Estimates for ideal, clean interfaces

## Pd(111) on top of NaF(001)
ML-predicted r2SCAN+rVV10 results
remark: this method failed a lab check: a work of adhesion's change between two substrates
work of separation: 0.47 J/m²

## tetragonal TiAl3(001)/rhombohedral NiS(11-20) interface
ML-predicted r2SCAN+rVV10 results
work of separation: 2.84 J/m²

## Fd-3m NdPt2(110) on Fddd BaAu2P4(001)
ML-predicted r2SCAN+rVV10 results
remark: this method failed a lab check: work of separation
work of separation: 2.34 J/m²

## rhombohedral TlSbTe2(0001)/cubic Ge(111) interface
ML-predicted r2SCAN+rVV10 results
work of separation: 0.57 J/m²

## bcc V(110)/rhombohedral SrZrN2(10-14) interface
ML-predicted r2SCAN+rVV10 results
remark: this method failed a lab check: work of separation
work of separation: 2.2 J/m²

## Al(001) on top of BiOCl(001)
ML-predicted r2SCAN+rVV10 results
remark: this method failed a lab check: a work of adhesion's change between two substrates
work of separation: 0.28 J/m²

## Fddd Sc2S3(001) on Fm-3m CeO2(110)
ML-predicted r2SCAN+rVV10 results
work of separation: 1.08 J/m²

## hexagonal Ti(10-11)/hexagonal Zr(0001) interface
ML-predicted r2SCAN+rVV10 results
work of separation: 3.88 J/m²

## cubic LaRu2(110)/cubic SrN2O6(110) interface
ML-predicted r2SCAN+rVV10 results
remark: this method failed a lab check: work of separation
work of separation: 2.45 J/m²

## hexagonal AlB2(10-11)/pyrite-type PdAs2(111) interface
ML-predicted r2SCAN+rVV10 results
work of separation: 2.1 J/m²

## Li(110) on top of RuO2(110)
ML-predicted r2SCAN+rVV10 results
remark: this method has passed no lab check, and failed one on pairs that react
work of separation: 3.53 J/m²

## cubic Ir3Ge7(110)/hexagonal BaNiO3(10-10) interface
ML-predicted r2SCAN+rVV10 results
remark: this method failed a lab check: work of separation
work of separation: 0.82 J/m²

## tetragonal VNi3(001)/antifluorite Rh2P(111) interface
ML-predicted r2SCAN+rVV10 results
work of separation: 3.72 J/m²

## hexagonal Pd2Ge(10-10)/rock-salt PaN(100) interface
ML-predicted r2SCAN+rVV10 results
work of separation: 3.14 J/m²

## I4/mcm CoSn2(100) on Pmmn Cu3Al(001)
ML-predicted r2SCAN+rVV10 results
work of separation: 2.04 J/m²

## cubic SrMg(110)/cubic YPd3(111) interface
ML-predicted r2SCAN+rVV10 results
work of separation: 2.19 J/m²